Machine-learning estimates, not calculations

According to surrogate r2SCAN+rVV10, P$\bar{4}$3m Cu$_{3}$NbSe$_{4}$(110) on P4/nmm CaHCl(001) has an interface separation energy of 0.3 J/m2.

At the surrogate r2SCAN+rVV10 level, Pm$\bar{3}$m TmMg(100) on P6$_{3}$/mmc Ta$_{2}$GaC(0001) shows an interface separation energy of 3.4 J/m2.

According to surrogate r2SCAN+rVV10, Pm$\bar{3}$m SmRh(100) on R$\bar{3}$c ScBO$_{3}$(10$\bar{1}$4) (remark: this method failed a lab check: work of separation) has an interface separation energy of 1.4 J/m2.

At the surrogate r2SCAN+rVV10 level, Pm$\bar{3}$m CoAl(110) on F$\bar{4}$3m VFeSb(100) (remark: this method failed a lab check: work of separation) shows an interface separation energy of 2.7 J/m2.

According to surrogate r2SCAN+rVV10, Fm$\bar{3}$m PtSn$_{2}$(110) on Fm$\bar{3}$m Au(100) has an interface separation energy of 1.9 J/m2.

At the surrogate r2SCAN+rVV10 level, R-3m MgB9N(0001) on P63/mmc WSe2(0001) shows an interface separation energy of 0.4 J/m2.

At the surrogate r2SCAN+rVV10 level, Fm$\bar{3}$m PmPo(100) on I4/mmm WSi$_{2}$(101) shows an interface separation energy of 1.6 J/m2.

At the surrogate r2SCAN+rVV10 level, I4/mcm Co$_{2}$B(110) on Fm$\bar{3}$m LiF(100) (remark: this method failed a lab check: work of separation) shows an interface separation energy of 0.6 J/m2.

According to surrogate r2SCAN+rVV10, Pmmn Cu$_{3}$Al(100) on P$\bar{4}$m2 HgCdTe$_{2}$(100) [zincblende (110)] (remark: this method failed a lab check: work of separation) has an interface separation energy of 1.1 J/m2.

At the surrogate r2SCAN+rVV10 level, P6$_{3}$/mmc GaS(0001) on Pm$\bar{3}$m BaZrO$_{3}$(100) shows an interface separation energy of 0.4 J/m2.

At the surrogate r2SCAN+rVV10 level, R$\bar{3}$m PdCoO$_{2}$(01$\bar{1}$2) on Pnnm CrB$_{4}$(001) shows an interface separation energy of 2.9 J/m2.

At the surrogate r2SCAN+rVV10 level, Fm$\bar{3}$m Yb(111) on R$\bar{3}$ NiTiO$_{3}$(0001) (remark: this method failed a lab check: work of separation) shows an interface separation energy of 2.6 J/m2.

According to surrogate r2SCAN+rVV10, P4/mcc TaTe$_{4}$(100) on Im$\bar{3}$m Fe(110) has an interface separation energy of 1.6 J/m2.

According to surrogate r2SCAN+rVV10, P2$_{1}$/c Co$_{2}$Al$_{9}$(101) on P2$_{1}$/m MoTe$_{2}$(001) has an interface separation energy of 1.2 J/m2.

At the surrogate r2SCAN+rVV10 level, RbLaS2(0001) covered by Na2Te(111) shows an interface separation energy of 0.5 J/m2.

According to surrogate r2SCAN+rVV10, I$\bar{4}$2d AgGaTe$_{2}$(101) on R$\bar{3}$m Ca$_{2}$PI(0001) has an interface separation energy of 0.2 J/m2.